Estimates, from a fitted model

Here we consider Li10Se3S2, which has an ML-estimated melting point of 1476 K.

Here we consider the rubidium potassium nitride Rb0.3K0.7N3, which has an ML-estimated bulk modulus of 20.5 GPa.

Here we consider the magnesium aluminum tin oxide Mg3Al2Sn3O12, which has an ML-estimated C_11 of 240 gigapascals.

Here we consider Ba4SO2, which has an ML-estimated volume per atom of 30 Å³/atom.

Here we consider the yttrium indium nitride Y3InN, which has an ML-estimated shear modulus of 47.9 GPa.

Here we consider Na2VS5O (space group P21/c), which has an ML-estimated Debye temperature θ_D of 220 kelvin.

Here we consider CsNa2Si17 (Fd-3m), which has an ML-estimated lattice constant a of 17.22 Å.

Here we consider the sodium lithium phosphide Na0.45Li2.55P, which has an ML-estimated bandgap of 2.18 electron volts.

Here we consider Co2EuMg intermetallic, which has an ML-estimated room-temperature thermal conductivity of 6.5 W/(m K).

Here we consider Bi1.8Tl0.2S3 (space group Pnma), which has an ML-estimated bandgap of 1.01 electron volts.

Here we consider LiC4H6ClO2, which has an ML-estimated volume per atom of 10.1 Å³/atom.

Here we consider the zirconium titanium silicide Zr0.3Ti0.7Si2, which has an ML-estimated volume per atom of 14.2 Å³/atom.